| formula | space group | theory | remark | result |
|---|---|---|---|---|
| Bi2 Ga1 O9 Ti1 V1 | Cm | ML-DFT (r2SCAN) | - | static dielectric constant ε_0 41.5 |
| As1 Cu3 F12 | Im-3m | ML-DFT (r2SCAN) | - | rigidity modulus 33.7 GPa |
| GaAs1−xSbx (x = 0.5)/AlxGa1−xAs (x = 0.9375) heterostructure, coherently strained to (001)-oriented InP | - | ML-HSE06 + SOC | this method failed a lab check | VBO (GaAs0.5Sb0.5 relative to Al0.9375Ga0.0625As) 0.78 eV |
| WS2 monolayer/Zr(0001) | - | ML-r2SCAN+rVV10 with HSE06 band edges | this method failed a lab check | n-type Schottky barrier 0.76 eV |